Predictions of a model fitted to DFT for possibly hypothetical materials:

ML-r2SCAN with HSE06's shift gives amorphous Al57Zr43 oxynitride with 44% N (remark: a learned potential made the glass; this method failed a lab check) a predicted Tauc optical gap of 3.60 eV. ML-r2SCAN with HSE06's shift gives a-Si-Ba-O-N (cation ratio Si:Ba = 64:36, N/(N+O) = 0.5) (remark: a learned potential made the glass; this method failed a lab check) a predicted Tauc optical gap of 4.14 eV. ML-r2SCAN with HSE06's shift gives amorphous Bi60B40 oxide (remark: a learned potential made the glass; this method failed a lab check) a predicted Tauc optical gap of 3.67 eV. ML-r2SCAN with HSE06's shift predicts that a-Si-Mg-O-N (cation ratio Si:Mg = 60:40, N/(N+O) = 0.59) (remark: a learned potential made the glass; this method failed a lab check) has a predicted Tauc optical gap of 4.71 eV. ML-r2SCAN with HSE06's shift gives a-Si-Zr-O-N (cation ratio Si:Zr = 83:17, N/(N+O) = 0.67) (remark: a learned potential made the glass; this method failed a lab check) a predicted Tauc optical gap of 3.62 eV. ML-r2SCAN with HSE06's shift predicts that a-HfTaNbO<sub>x</sub> (Hf:Ta:Nb = 64:23:13) (remark: a learned potential made the glass; this method failed a lab check) has a predicted Tauc optical gap of 4.51 eV. ML-r2SCAN with HSE06's shift gives a-Si-Y-Al-O-N (cation ratio Si:Y:Al = 51:42:7, N/(N+O) = 0.34) (remark: a learned potential made the glass; this method failed a lab check) a predicted Tauc optical gap of 4.64 eV. ML-r2SCAN with HSE06's shift predicts that a-ZnWSiGeO<sub>x</sub> (Zn:W:Si:Ge = 72:12:10:6) (remark: a learned potential made the glass; this method failed a lab check) has a predicted Tauc optical gap of 3.59 eV. ML-r2SCAN with HSE06's shift gives amorphous zinc lead oxide (Zn<sub>0.82</sub>Pb<sub>0.18</sub>O) (remark: a learned potential made the glass; this method failed a lab check) a predicted Tauc optical gap of 2.36 eV. ML-r2SCAN with HSE06's shift gives amorphous In58Ta23Si19 oxide (remark: a learned potential made the glass; this method failed a lab check) a predicted Tauc optical gap of 3.72 eV. ML-r2SCAN with HSE06's shift gives a-TiLaSiTaO<sub>x</sub> (Ti:La:Si:Ta = 54:25:15:6) (remark: a learned potential made the glass; this method failed a lab check) a predicted Tauc optical gap of 4.34 eV. ML-r2SCAN with HSE06's shift gives amorphous aluminum magnesium barium oxide (Mg/(Al+Mg+Ba) = 0.16, Ba/(Al+Mg+Ba) = 0.05) (remark: a learned potential made the glass; this method failed a lab check) a predicted Tauc optical gap of 5.41 eV. ML-r2SCAN with HSE06's shift gives a-Ge–As–S (9 at.% Ge, 5 at.% As and 86 at.% S) (remark: a learned potential made the glass; this method failed a lab check) a predicted Tauc optical gap of 2.42 eV. ML-r2SCAN with HSE06's shift predicts that a-Bi–Sb–Se–S (14 at.% Bi, 29 at.% Sb, 34 at.% Se and 23 at.% S) (remark: a learned potential made the glass; this method failed a lab check) has a predicted Tauc optical gap of 1.41 eV. ML-r2SCAN with HSE06's shift predicts that a-Si-Zr-O-N (cation ratio Si:Zr = 83:17, N/(N+O) = 0.77) (remark: a learned potential made the glass; this method failed a lab check) has a predicted Tauc optical gap of 3.56 eV. ML-r2SCAN with HSE06's shift gives amorphous tin yttrium oxide (Y/(Sn+Y) = 0.04) (remark: a learned potential made the glass; this method failed a lab check) a predicted Tauc optical gap of 2.24 eV. ML-r2SCAN with HSE06's shift predicts that a-Ge–As–Se–S (21 at.% Ge, 14 at.% As, 25 at.% Se and 40 at.% S) (remark: a learned potential made the glass; this method failed a lab check) has a predicted Tauc optical gap of 2.02 eV. ML-r2SCAN with HSE06's shift predicts that a-NbTiHfO<sub>x</sub> (Nb:Ti:Hf = 62:30:8) (remark: a learned potential made the glass; this method failed a lab check) has a predicted Tauc optical gap of 4.13 eV. ML-r2SCAN with HSE06's shift gives amorphous Si53Te41Sc6 oxide (remark: a learned potential made the glass; this method failed a lab check) a predicted Tauc optical gap of 3.96 eV. ML-r2SCAN with HSE06's shift gives a-SrHfLaO<sub>x</sub> (Sr:Hf:La = 60:21:19) (remark: a learned potential made the glass; this method failed a lab check) a predicted Tauc optical gap of 4.66 eV. ML-r2SCAN with HSE06's shift predicts that a-Ba–Ga–Ni–Te (31 at.% Ba, 12 at.% Ga, 7 at.% Ni and 50 at.% Te) (remark: a learned potential made the glass; this method failed a lab check) has a predicted Tauc optical gap of 1.68 eV. ML-r2SCAN with HSE06's shift predicts that a-Ge–Si–P (12 at.% Ge, 4 at.% Si and 84 at.% P) (remark: a learned potential made the glass; this method failed a lab check) has a predicted Tauc optical gap of 1.50 eV. ML-r2SCAN with HSE06's shift gives a-HfAlZrO<sub>x</sub> (Hf:Al:Zr = 40:35:25) (remark: a learned potential made the glass; this method failed a lab check) a predicted Tauc optical gap of 5.42 eV. ML-r2SCAN with HSE06's shift predicts that amorphous Ta51Ti42Nb7 oxide (remark: a learned potential made the glass; this method failed a lab check) has a predicted Tauc optical gap of 4.24 eV. ML-r2SCAN with HSE06's shift gives amorphous Bi76Ca24 oxynitride with 65% N (remark: a learned potential made the glass; this method failed a lab check) a predicted Tauc optical gap of 1.87 eV. ML-r2SCAN with HSE06's shift gives a-W–In–Te–Se (30 at.% W, 6 at.% In, 41 at.% Te and 23 at.% Se) (remark: a learned potential made the glass; this method failed a lab check) a predicted Tauc optical gap of 1.36 eV. ML-r2SCAN with HSE06's shift gives a-Hf-Si-Mg-Al-O-N (cation ratio Hf:Si:Mg:Al = 75:11:10:4, N/(N+O) = 0.25) (remark: a learned potential made the glass; this method failed a lab check) a predicted Tauc optical gap of 4.00 eV. ML-r2SCAN with HSE06's shift gives a-Al-P-O-N (cation ratio Al:P = 51:49, N/(N+O) = 0.08) (remark: a learned potential made the glass; this method failed a lab check) a predicted Tauc optical gap of 6.50 eV. ML-r2SCAN with HSE06's shift gives a-HfNbLaYO<sub>x</sub> (Hf:Nb:La:Y = 50:25:18:7) (remark: a learned potential made the glass; this method failed a lab check) a predicted Tauc optical gap of 4.54 eV. ML-r2SCAN with HSE06's shift gives amorphous Sb49Al25Ge4Te22 (remark: a learned potential made the glass; this method failed a lab check) a predicted Tauc optical gap of 0.62 eV. ML-r2SCAN with HSE06's shift gives amorphous Y48Si34Ni18 oxide (remark: a learned potential made the glass; this method failed a lab check) a predicted Tauc optical gap of 5.13 eV. ML-r2SCAN with HSE06's shift gives a-YNbSiO<sub>x</sub> (Y:Nb:Si = 60:30:10) (remark: a learned potential made the glass; this method failed a lab check) a predicted Tauc optical gap of 4.61 eV.